Estimated by a model fitted to DFT

According to estimated r2SCAN+rVV10, an orthorhombic SrHfO3(010)/orthorhombic FeSe2(101) stack has a work of separation of 0.76 J m⁻².
According to estimated r2SCAN+rVV10, a tetragonal MnPd(101)/orthorhombic PtSi(011) stack has a work of separation of 2.78 J m⁻².
According to estimated r2SCAN+rVV10, P4/mmm FePt(101) on P2/c InNbO4(010) (remark: this method failed a lab check: work of separation) has a work of separation of 1.33 J m⁻².
According to estimated r2SCAN+rVV10, Pmmn Cu3Ge(001) on Fd-3m LaNi2(100) has a work of separation of 2.71 J m⁻².